compound	space group	case	theory	remark	result
amorphous SiO₂/HfO₂ gate stack with 75% Ce–25% Tm oxide dipole layer	-	-	ML-r²SCAN	a learned potential made the glass; this method failed a lab check; the HfO2 is largely crystalline	threshold-voltage change (ΔV_TH) -0.43 V
Li₄Ca₂MgSi₂N₆	C2/m	Cu(Mg) defect	ML-HSE06	further charges may be stable	transition level ε(0/-1) measured from the VBM 2.4 eV
Co₂LaSi₂	P4/mbm	-	ML-HSE06	-	predicted band gap 0.0 eV
amorphous Al77Si13La8Hf2 oxide	-	-	ML-r²SCAN	a learned potential made the glass	ε(0) 9
amorphous Ge₃₈As₁₆S₄₆	-	-	ML-HSE06	a learned potential made the glass	predicted electronic gap not counting tail states 2.1 eV
MnCuSn	F-43m	-	ML-r²SCAN	without LO-TO splitting	highest phonon wavenumber at q = 0 (without LO–TO splitting) 197 cm-1
Na₂Y₂Sc₂Se₇	P-3	-	ML-r²SCAN	-	static k value 17
1L-ZrSe₂/Os (0001)	-	-	ML-r2SCAN+rVV10 with HSE06 band edges	this method failed a lab check	n-type Schottky barrier height 0.4 eV